ML-r²SCAN+rVV10 gives amorphous Se71S29 (remark: a learned potential made the glass) an E-modulus of 10.6 GPa.
ML-r²SCAN+rVV10 gives SrSnN2 (P4/nmm) a ΔH_f of -0.49 eV atom⁻¹.
ML-r²SCAN with HSE06 band edges predicts that V on Cu's site in Bi6CuO7(PO4)2 (C2) (remark: further charges may be stable) has an acceptor level (0/-) above E_v of 3.21 eV.
ML-r²SCAN+rVV10 with HSE06 band edges gives P63/mmc Hf2S(10-12) on Fm-3m SrSe(100) (remark: this method failed a lab check) a barrier height Φ_Bn of 0.21 eV.
ML-r2SCAN predicts that Ni4Pd3Pt (I4/mmm) has an unscreened plasma frequency of 5.80 eV.
ML-r²SCAN+rVV10 predicts that MoOCl4 (P-1) has an average electron effective mass of 7.0 m0.
ML-r²SCAN with HSE06 band edges gives a magnesium substitutional on indium in InRbSe2 (C2/m) (remark: further charges may be stable) an acceptor level (0/-) above E_v of 0.82 eV.
ML-r2SCAN predicts that Ta2IrAl3 (P4/mmm) has a modulus of elasticity in shear of 101 GPa.